trigonal sodium manganese telluride NaMnTe$_{2}$ (space group P$\bar{3}$m1), paired Mn-on-Na and Na-on-Mn antisites, charge: 0 by ML-DFT-r2SCAN -> energy to exchange two nearby atoms 0.73 eV
tetragonal Si$_{2}$Ru$_{10}$Rh$_{5}$Pb$_{3}$ (space group I4$_{1}$/acd) by ML-DFT-r2SCAN -> formation energy -0.08 eV per atom
GaAs$_{1-x}$Sb$_{x}$ (x = 0.3125)/Al$_{0.6875}$Ga$_{0.3125}$As$_{0.6875}$Sb$_{0.3125}$ heterojunction, pseudomorphic on GaSb(001) by ML-HSE06+SOC (remark: this method failed a lab check) -> electron barrier from the first layer into the second 0.66 eV
amorphous SiO$_{2}$/HfO$_{2}$ gate stack with 75% Th–25% Gd oxide dipole layer by ML-DFT-r2SCAN (remark: a learned potential made the glass; this method failed a lab check; the HfO2 is largely crystalline) -> threshold shift -0.398 V
trigonal Ba-Al-Cu-Sn compound Ba$_{3}$Al$_{2}$Cu$_{3}$Sn (space group P$\bar{3}$) by ML-DFT-r2SCAN -> estimated band gap 0.00 eV
Zr4InGa5SiN6 (space group P3m1) by ML-DFT-r2SCAN -> plasma frequency 4.10 eV
tetragonal europium copper germanide EuCu$_{2}$Ge$_{2}$ (0 0 1) (space group I4/mmm) by an ML model of the study of adsorption in HSE06 (starting from r²SCAN's structures) -> adsorption energy of COOH by HSE06 -1.53 eV
SrMg$_{2}$Bi$_{2}$(10$\bar{1}$1) on WSe$_{2}$(0001) by ML-r²SCAN+rVV10 with HSE06 band edges -> valence offset (film less substrate) 1.53 eV
amorphous Ge18As30Se38Te14 by ML-r²SCAN+rVV10 (remark: a learned potential made the glass) -> Young's modulus 18.7 GPa
amorphous Y0.6As0.4O1.9 on 4H-SiC by ML-r²SCAN with hybrid band edges (remark: a learned potential made the glass; this method failed a lab check) -> electron barrier 0.50 eV
orthorhombic Sc-Ni-In compound Sc$_{5}$Ni$_{2}$In$_{4}$ (1 0 0) (space group Pbam) by ML-DFT-r2SCAN -> work function 3.65 eV
monoclinic Cu-Al compound Cu$_{5}$Al (space group C2/m), neutral copper vacancy, Cu-rich conditions by ML-DFT-r2SCAN -> formation energy 0.86 eV
InP/MgS$_{1-x}$Se$_{x}$ (x = 0.625) heterojunction, pseudomorphic on InP(001) by ML-HSE06+SOC (remark: this method failed a lab check) -> hole barrier from the first layer into the second 1.44 eV
orthorhombic Na$_{2}$WTeO$_{7}$ (space group Ama2) by ML-DFT-r2SCAN -> static dielectric constant 14.5
Ba$_{x}$Pb$_{1-x}$TiO$_{3}$ (x = 0.5)/LaIn$_{x}$Lu$_{1-x}$O$_{3}$ (x = 0.5) heterojunction, pseudomorphic on NaSbO$_{3}$(001) by an ML model of a dielectric-dependent hybrid+SOC (remark: this method failed a lab check) -> hole barrier from the first layer into the second 0.59 eV
tetragonal barium gadolinium cobalt oxide BaGdCo$_{2}$O$_{5}$ (space group P4/mmm) by ML-r²SCAN+U -> estimated band gap 0.00 eV